Estimated by a model fitted to DFT

When one Se atom in place of a host O atom in the first coordination shell of the Li-on-Al substitution in α-Al2O3 is calculated with surrogate HSE06 (remark: shallow levels aren't counted), the E_C − ε(+2/0) is 6.25 eV.